Calculated results with some random noise added

approximate HSE06 gives the nearest-neighbour configuration of Si occupying one Al site and one Zr atom in place of a host Al atom in α-Al2O3 an equilibrium binding energy at the valence band's top of -0.51 eV. approximate HSE06 predicts that a nearest-neighbor pair of interstitial O and N on the Si site in silicon has a Fermi-level-dependent binding energy at the valence band's top of 0.48 eV. approximate HSE06 gives interstitial N directly beside an interstitial N atom in monoclinic HfO2 (space group P21/c) (remark: N_i can rearrange into a lower defect) a complex binding energy, N_i(-1) + N_i(0) → N_i–N_i(-1) of 2.42 eV. approximate HSE06 gives the Cl_O-V_Zr complex in monoclinic ZrO2 (space group P21/c) (remark: Cl_O–v_Zr(+1) can rearrange into a lower defect; the host may rearrange around Cl_O–v_Zr(+1); Cl_O–v_Zr can rearrange into a lower defect; the host may rearrange around v_Zr(0); v_Zr can rearrange into a lower defect) a binding energy (positive if they attract) (Cl_O(+1) + v_Zr(0) → Cl_O–v_Zr(+1)) of 1.97 eV.